Estimates for ideal, clean interfaces

Within ML-predicted r²SCAN+rVV10, I4/mmm TiAl3(112) on I41/amd Sn(100) is found to have a work of separation per unit area of 1.7 J m⁻².
barium(110)/Al-terminated 211 MAX-type Ti2AlC(0001) was studied in ML-predicted r²SCAN+rVV10 (remark: this method has passed no lab check, and failed one on pairs that react), where its interface separation energy equals 1.5 J m⁻².
a Nb2Se3(10-1) [P21/m]/ruthenium aluminide (100) [Pm-3m] junction was studied in ML-predicted r²SCAN+rVV10, where its work of separation per unit area equals 2.6 J m⁻².
a zirconium diboride (10-11) [P6/mmm]/zirconia(111) [Fm-3m] junction was studied in ML-predicted r²SCAN+rVV10 (remark: this method failed a lab check: work of separation), where its work of separation per unit area equals 1.6 J m⁻².
an aluminum(111) [Fm-3m]/molybdenum diboride (10-11) [R-3m] junction was studied in ML-predicted r²SCAN+rVV10, where its work of separation per unit area equals 3.5 J m⁻².
Within ML-predicted r²SCAN+rVV10, a VRh3(110) [Pm-3m]/LiGa(111) [Fd-3m] junction is found to have a work of separation per unit area of 3.3 J m⁻².
Within ML-predicted r²SCAN+rVV10, a Bi2Se3O10(100) [C2/c]/zinc diarsenide (100) [P21/c] junction is found to have a work of separation per unit area of 0.5 J m⁻².
Within ML-predicted r²SCAN+rVV10, an iridium(111) [Fm-3m]/ytterbium(111) [Fm-3m] junction is found to have a work of separation per unit area of 3.8 J m⁻².
Pnnm PtO2(010) on P42/mnm SnO2(110) was studied in ML-predicted r²SCAN+rVV10, where its work of separation per unit area equals 2 J m⁻².
a LaGa2(10-12) [P6/mmm]/lead(100) [Fm-3m] junction was studied in ML-predicted r²SCAN+rVV10, where its work of separation per unit area equals 1.5 J m⁻².
P42/mnm RuO2(101) on P4/mmm TiAl(001) was studied in ML-predicted r²SCAN+rVV10, where its work of separation per unit area equals 6.7 J m⁻².
an YAg(110) [Pm-3m]/lanthanum monotelluride (100) [Fm-3m] junction was studied in ML-predicted r²SCAN+rVV10, where its work of separation per unit area equals 1.2 J m⁻².
a potassium selenide (110) [Fm-3m]/niobium pentoxide (100) [C2/c] junction was studied in ML-predicted r²SCAN+rVV10, where its work of separation per unit area equals 0.5 J m⁻².
Within ML-predicted r²SCAN+rVV10, a lead telluride (100) [Fm-3m]/bismuth oxybromide (001) [P4/nmm] junction is found to have a work of separation per unit area of 0.3 J m⁻².
a Zr3Al3C5(0001) [P63/mmc]/hafnium nitride (100) [Fm-3m] junction was studied in ML-predicted r²SCAN+rVV10, where its work of separation per unit area equals 1.9 J m⁻².
Within ML-predicted r²SCAN+rVV10, a tantalum diboride (10-11) [P6/mmm]/TbMg(110) [Pm-3m] junction is found to have a work of separation per unit area of 2.7 J m⁻².
Within ML-predicted r²SCAN+rVV10, Pa-3 CuS2(100) on C2/m Ni3Sn4(100) is found to have a work of separation per unit area of 1.8 J m⁻².
a magnesium silicon arsenide (110) [I-42d]/silver gallium selenide (110) [I-42d] junction was studied in ML-predicted r²SCAN+rVV10, where its work of separation per unit area equals 1.2 J m⁻².
Within ML-predicted r²SCAN+rVV10, a titanium silicon carbide (0001) [P63/mmc]/scandium monosilicide (001) [Cmcm] junction is found to have a work of separation per unit area of 3.1 J m⁻².
a molybdenum phosphide (0001) [P-6m2]/niobium phosphide (001) [I41md] junction was studied in ML-predicted r²SCAN+rVV10, where its work of separation per unit area equals 4.8 J m⁻².
Within ML-predicted r²SCAN+rVV10, a cesium hexachlorostannate (111) [Fm-3m]/cesium hexachloroplumbate(IV) (111) [Fm-3m] junction is found to have a work of separation per unit area of 0.3 J m⁻².
a Ta5B6(010) [Cmmm]/thorium(100) [Fm-3m] junction was studied in ML-predicted r²SCAN+rVV10, where its work of separation per unit area equals 3.8 J m⁻².
a Co2FeSi(100) [Fm-3m]/YAg(110) [Pm-3m] junction was studied in ML-predicted r²SCAN+rVV10, where its work of separation per unit area equals 3.3 J m⁻².
Within ML-predicted r²SCAN+rVV10, F-43m InP(100) on P-4m2 InGaP2(100) [zincblende (110)] is found to have a work of separation per unit area of 1.5 J m⁻².